Machine-learning estimates, not calculations

Calculations on R-3m LiPb(10-11) on Cmcm AgCuS(010) with surrogate r2SCAN+rVV10 (remark: this method failed a lab check: work of separation) yield a work of separation of 1.3 J/m². With surrogate r2SCAN+rVV10, we obtain for Fm-3m NdTe(100) on P6/mmm CoSn(0001) a work of separation of 2.06 J/m². Calculations on Pm-3m ZrRu(111) on Pmmn CuTe(001) with surrogate r2SCAN+rVV10 yield a work of separation of 2.27 J/m². With surrogate r2SCAN+rVV10, we obtain for P-6m2 WN(10-10) on F-43m SiC(100) (remark: this method failed a lab check: work of separation) a work of separation of 2.86 J/m². Calculations on NiSi (111) (MnP type) covered by Tl (0001) with surrogate r2SCAN+rVV10 (remark: this method has passed no lab check, and failed one on pairs that react) yield a work of separation of 1.47 J/m². Calculations on 1T'-MoTe2 (001)/ZnWO4 (010) with surrogate r2SCAN+rVV10 (remark: this method failed a lab check: work of separation) yield a work of separation of 0.3 J/m². Calculations on Pnma CuSbS2(100) on Pnma BiCuS2(100) with surrogate r2SCAN+rVV10 yield a work of separation of 0.68 J/m². Calculations on CaNb2O4 (010)/Ag2SO4 (001) with surrogate r2SCAN+rVV10 yield a work of separation of 1.41 J/m².